Surrogate-model predictions

At the ML-r2SCAN+rVV10 level, InAs(111)A (F-43m) with a Sb2Te(0001) (P-3m1) overlayer (remark: this method failed a lab check: work of separation) shows a work of separation of 0.4 J m-2.